Machine-learning estimates, not calculations

formula; space group; case; functional; migration barrier [eV]
Si2N2O; Cmc21, orthorhombic; As(i) diffusion, orthorhombic, +3 charge state; ML-r2SCAN meta-GGA; 1.03
WSe2; P63/mmc, hexagonal; P(i) diffusion, bulk 2H, -1 charge state; estimated HSE06 hybrid DFT; 1.2